Estimates for ideal, clean interfaces

L21 Co2FeAl(110) on top of cubic Lu2Ti2O7(110) | estimated r2SCAN+rVV10 (remark: this method failed a lab check: work of separation) | work of separation: 1 J m⁻²